Within ML-r²SCAN+rVV10, P6/mmm VB2(10-11) on I-42d ZnSnP2(110) (remark: this method failed a lab check) is found to have a work of interfacial separation of 1.56 J/m².
Within ML-r²SCAN+rVV10, amorphous Si76Ti13Hf11 oxide (remark: a learned potential made the glass) is found to have a ρ of 2.98 g/cm3.
Fm-3m NbN(100) on Pm-3m BaZrO3(110) was studied in ML-r²SCAN+rVV10 (remark: this method failed a lab check), where its work of interfacial separation equals 1.59 J/m².
the Mg2NiO6W (010) surface (No. 14) (from the bulk band edges) was studied in ML-HSE06, where its ionisation energy equals 7.75 eV.